ML-r²SCAN+rVV10 gives amorphous Ge32Sb49Se19 (remark: a learned potential made the glass) a Young's modulus of 37 GPa.

an ML model of a dielectric-dependent hybrid+SOC predicts that the interface of Sr0.5Pb0.5Zr0.5Hf0.5O3 with AgNbO3 (substrate: SrTiO3(001)) (remark: this method failed a lab check) has a ΔE_v (first layer relative to the second layer) of 0.2 eV.